Estimates, from a fitted model

# ML-estimated direct gap [electron-volts]; ML-estimated band gap E_g [eV]; ML-estimated compression modulus [GPa]; ML-estimated total thermal conductivity [W/(m K)]; ML-estimated Debye temperature [K]
CsBaAsSe4 = 2.03 2.01 17 0.64 140
SnS0.92Se0.08 = 1.26 1.09 35 1.1 220
Ag0.05Cu0.95S8In5 = 1.62 1.34 68 2.8 260
Tl2Eu3Sn2S8 = 1.87 1.65 34 0.9 190
ordered CdSiAs1.5P0.5 = 2.01 1.82 76 3.6 290
Sr2LuTaO6 = 5.28 4.67 150 2.9 420
Mn0.95Fe0.05O2 = 1.50 1.05 180 14 640
NbCu3Se2S2 [Cmm2] = 2.64 2.24 42 2.8 270